Machine-learning estimates, not calculations

According to surrogate r²SCAN+rVV10, a Tl(0001) coating on SrHfO₃(001) (orthorhombic perovskite type) (remark: this method failed a lab check: a work of adhesion's change between two substrates) has a work of separation of 0.6 J/m². According to surrogate r²SCAN+rVV10, YGe₃(010) covered by Pa(110) has a work of separation of 3.5 J/m². At the surrogate r²SCAN+rVV10 level, Ge(100) covered by PdS(001) shows a work of separation of 1.5 J/m². According to surrogate r²SCAN+rVV10, MgPd(111) covered by V₅Si₃(101) has a work of separation of 3.1 J/m².